Approximate values from a learned model for possibly hypothetical materials (not calculations):

Sb3In on amorphous HfO2 by ML-r2SCAN (remark: a learned potential made the glass) → unrelaxed interfacial separation energy per unit area 0.5 J/m^2
Ba2Ca2ZnCdO6 in P2/c by ML-r2SCAN → heat of formation -2.5 eV atom⁻¹
Ba₈Ca₁₈CdO₂₇ in R3̄m by ML-r2SCAN → high-frequency dielectric constant ε∞ (r2SCAN) 3.7
Al in P63/mmc, dilute Ti solute by ML-r2SCAN → enthalpy of solution from the pure element -1.1 eV
CoAl (110) in contact with Ga₂O₃ (011̄2) (corundum type) by ML-r2SCAN+rVV10 (remark: this method failed a lab check) → work of separation 1.9 J/m^2
FeNb₂OSn₂ in I4̄2d by ML-r2SCAN → low-frequency dielectric constant 43
amorphous Sb69Al31 oxynitride with 29% N by an ML model of a learned potential → ρ 4.7 g/cm3
RhSn₂Y₂(101̄2) surface in P6₃/mmc by ML-r2SCAN → specific surface energy 1.1 J/m^2
AlAsSb (Sb content 12.5%)/Zn₀.₈₁₂₅Cd₀.₁₈₇₅S₀.₅₆₂₅Se₀.₄₃₇₅ heterojunction grown on GaAs(001) by ML-HSE06 with spin–orbit coupling (remark: this method failed a lab check) → conduction band lineup (Zn₀.₈₁₂₅Cd₀.₁₈₇₅S₀.₅₆₂₅Se₀.₄₃₇₅ measured from AlAs₀.₈₇₅Sb₀.₁₂₅) -0.2 eV
amorphous SiO₂/HfO₂ stack with an oxide layer whose cations are 75% actinium and 25% ytterbium by ML-r2SCAN (remark: a learned potential made the glass; this method failed a lab check; the HfO2 is largely crystalline) → Vt shift -0.54 V
O₇PbTi₃ in P2₁/m by ML-r2SCANh (remark: without LO-TO splitting) → maximum zone-center phonon frequency (no LO-TO splitting) 853 1/cm
Ni (111) in contact with rock salt-structured KCl (001) by ML-r2SCAN+rVV10 (remark: this method failed a lab check) → work of separation 0.5 J/m^2